# Learned estimates of DFT results for materials that may not exist (not first-principles results)

Y8Zr12Al2Ga15Pd3 [R-3, no. 148] by ML-DFT (r2SCAN) => E_coh per atom 4.78 eV atom⁻¹